Neural-network predictions for known or invented materials (not simulated directly).

- ordered BaTe₀.₅S₂.₅ (space group Cm, monoclinic): ML-r²SCAN+rVV10 phonon contribution to the Helmholtz free energy (T = 50 K) 29.0 meV/atom
- Ba₂Mg₂BICl₂O₇ (space group P1̄, triclinic): ML-DFT-r2SCAN phonon contribution to the Helmholtz free energy (T = 50 K) 65.4 meV/atom
- AuAsO3 (space group C2/m): ML-DFT-r2SCAN phonon contribution to the Helmholtz free energy (T = 50 K) 71.2 meV/atom
- ThSiO₄ (space group I4₁/amd, tetragonal): ML-DFT-r2SCAN phonon contribution to the Helmholtz free energy (T = 50 K) 79.7 meV/atom
- SrAs₅O₇F₃ (space group Cmc2₁, orthorhombic): ML-DFT-r2SCAN phonon contribution to the Helmholtz free energy (T = 50 K) 58.1 meV/atom
- aluminum tin selenide (Al₄SnSe₇) (space group Pmn2₁, orthorhombic): ML-DFT-r2SCAN phonon contribution to the Helmholtz free energy (T = 50 K) 34.8 meV/atom
- Ba₃GeO₅ (space group Immm, orthorhombic): ML-DFT-r2SCAN phonon contribution to the Helmholtz free energy (T = 50 K) 48.3 meV/atom
- Mn3CrAu2F3 (space group Pmn21): ML-DFT-r2SCAN phonon contribution to the Helmholtz free energy (T = 50 K) 32.1 meV/atom
- lead rhodium fluoride (PbRhF₆) (space group R3̄, rhombohedral): ML-DFT-r2SCAN phonon contribution to the Helmholtz free energy (T = 50 K) 46.5 meV/atom
- calcium silicide (Ca₂Si) (space group Pnma, orthorhombic): ML-DFT-r2SCAN phonon contribution to the Helmholtz free energy (T = 50 K) 31.7 meV/atom
- samarium zirconium oxide (Sm₂ZrO₅) (space group P4̄2₁m, tetragonal): ML-DFT-r2SCAN phonon contribution to the Helmholtz free energy (T = 50 K) 58.4 meV/atom
- CsAsF₆ (space group R3̄, rhombohedral): ML-DFT-r2SCAN phonon contribution to the Helmholtz free energy (T = 50 K) 55.6 meV/atom